Machine-learning estimates, not calculations

## 4H-silicon carbide, (Cr$_{i}$ + Mg$_{C}$) complex
ML-HSE06 results
binding energy ((Mg$_{C}$-Cr$_{i}$)′ formed from Mg$_{C}$′′ + Cr$_{i}^{•}$, energy released on pairing): 1.95 eV

## ferroelectric orthorhombic hafnia, (Mn$_{Hf}$ + B$_{Hf}$) complex
ML-HSE06 results
binding energy (E$_{F}$ at the CBM, energy released on pairing): -0.76 eV

## wurtzite gallium nitride, (As$_{N}$ + Ag$_{Ga}$) complex
ML-estimated HSE06 results
binding energy (neutral defects, energy released on pairing): 1.29 eV